Surrogate-model predictions

According to ML-HSE06, the C_Si-Cu_Ge pair in zinc-blende SiGe (an ordered alloy) (remark: shallow levels aren't counted) has a 0/-1 level relative to the VBM of 0.11 eV. At the estimated r2SCAN level, interstitial N diffusion in ZrSiO4 (I41/amd) (zircon-type, charge -1) shows a rate-limiting migration barrier of 1.22 eV.